# Output of a DFT surrogate (not first-principles results)

ML-DFT (r2SCAN) run on Th-Fe-Co compound ThFeCo4 in P-6m2 finished: formation energy = -0.06 eV per atom